# Neural-network predictions for known or invented materials

Crystal	Method	Remark	Estimated Tauc gap [eV]
a-As₂₁Se₇₄Te₅	ML-r2SCAN with HSE06's shift	a learned potential made the glass; this method failed a lab check	1.4